Estimates, from a fitted model

For each compound: ML-estimated index of refraction; ML-estimated Debye temperature [K]; ML-estimated bulk modulus [GPa]; ML-estimated heat conductivity [W/(m K)]
SrZnGa4O8: 1.78 380 101 3.63
Li8CeEr2O9: 1.88 520 93 3.01
K2Cd2W3O12: 1.81 250 40.3 1.46
AlTlZn3Te5: 2.91 180 33.2 1.08
Na4O4Se: 1.60 390 41.8 2.08
Sr2Cu5Br14: 2.06 140 16.7 1.01
BaDyAsO: 2.92 260 65 2.02
K0.9In0.1CdBr3 (P63/mmc): 1.81 140 18.1 0.471
Eu2GeO4: 1.97 330 85 3.02
CsCuO8P2Ru: 1.85 340 49.8 2.64
K2HgF4: 1.46 210 38.2 1.43
RbCuBr3: 1.89 140 15.2 0.66
PPb2BrO7: 1.95 230 46.2 1.19
PbI1.94Co0.06 (P-3m1): 2.84 100 15.5 0.56
CsK2ScF6: 1.42 290 33.8 1.26
Ba0.05Sn0.95S0.81: 3.68 220 33.8 0.86
KGaAg2CO5: 1.82 260 60 1.15
SrSiP2O8: 1.62 580 86 3.30
Cs3Cd4Br11: 1.78 120 14.9 0.410
Rb3NaFeCl6: 1.59 200 21.2 0.81
cesium trifluorozincate: 1.51 270 43.3 2.01
Ge2CN4: 1.92 400 69 8.7
rubidium trichloromanganate: 1.67 220 24.1 1.17
NaPdBr3: 2.06 130 16.0 1.03